At the ML-r²SCAN level, Ga3Fe20B6 [Fm-3m, cubic] shows an electrical resistivity at 300 K of 61 μΩ·cm.
According to ML-PBEsol, IrGe [P-6m2, hexagonal] has an E_form of -0.24 eV/atom.
According to ML-r²SCAN, the crystalline Ir3HfN4/amorphous ZrO2 interface, with 4.5 interfacial O atoms per nm² (remark: a learned potential made the glass) has a W_sep (unrelaxed) of 3.95 J/m2.
According to ML-r²SCAN, β-Ga2O3(001) contacted by ScSe has an interfacial energy γ of -3.00 J/m2.